Output of a DFT surrogate (not simulated directly).

| formula | symmetry | method | magnetisation [T] |
|---|---|---|---|
| CaVSiO5 | P21/c, No. 14 | ML-r2SCAN+U | 0.011 |